Output of a DFT surrogate for possibly hypothetical materials (not first-principles results)

| crystal | method | valence offset (film less substrate) [eV] |
|---|---|---|
| α-GaGeTe(0001) grown on tetragonal BaTiO3(100), coincidence cell 3 | ML-r²SCAN+rVV10 with HSE06 band edges | 2.48 |
| tetragonal CdAs2(100) grown on orthorhombic perovskite BaTiO3(010) | ML-r²SCAN+rVV10 with HSE06 band edges | 2.82 |
| hexagonal Al5C3N(0001) grown on rhombohedral InF3(10-11) | ML-r²SCAN+rVV10 with HSE06 band edges | 5.15 |
| orthorhombic AlGaN2(010) [wurtzite (10-10)] grown on cubic BaSnO3(100) | ML-r²SCAN+rVV10 with HSE06 band edges | 1.09 |
| cubic Si(100) grown on trigonal MgCl2(0001) | ML-r²SCAN+rVV10 with HSE06 band edges | 3.94 |
| cubic BaS(100) grown on tetragonal Sr3Ti2O7(001) | ML-r²SCAN+rVV10 with HSE06 band edges | 0.43 |
| Fm-3m KF(100) on Fm-3m HfO2(110), fit 2 | ML-r²SCAN+rVV10 with HSE06 band edges | -3.37 |
| orthorhombic LaYO3(100) grown on tetragonal PbTiO3(100) | ML-r²SCAN+rVV10 with HSE06 band edges | -0.75 |
| monoclinic La2Si2O7(001) grown on rhombohedral CuGaO2(01-12) | ML-r²SCAN+rVV10 with HSE06 band edges | -2.30 |
| Immm Na2PtO2(010) on Fm-3m YN(100) | ML-r²SCAN+rVV10 with HSE06 band edges | -1.13 |
| L-Mg2NF(101) grown on orthorhombic Ca2Si(001) | ML-r²SCAN+rVV10 with HSE06 band edges | -2.49 |
| I-42d CuInSe2(101) on P63/mmc CuScO2(10-10) | ML-r²SCAN+rVV10 with HSE06 band edges | 0.94 |
| stannite-type Cu2CdGeTe4(103) grown on rhombohedral Al2O3(0001) | ML-r²SCAN+rVV10 with HSE06 band edges | 2.61 |
| trigonal SrMg2Sb2(0001) grown on cubic Cu3TaSe4(110) | ML-r²SCAN+rVV10 with HSE06 band edges | 1.17 |
| orthorhombic Cu3AsS4(010) grown on orthorhombic K2PtS2(011) | ML-r²SCAN+rVV10 with HSE06 band edges | -0.27 |
| trigonal CaSb2O6(10-12) grown on TiO2(110) [P4_2/mnm], coincidence cell 2 | ML-r²SCAN+rVV10 with HSE06 band edges | -0.94 |